{"compound": "B15H12N4S", "space_group": "P-1", "method": "ML-r²SCAN+rVV10 shifted to the HSE06 gap", "optical constant n at 589 nm": 1.90}
{"compound": "NaBiPdF6", "space_group": "P42nm", "method": "ML-r²SCAN shifted to the HSE06 gap", "optical constant n at 589 nm": 1.66}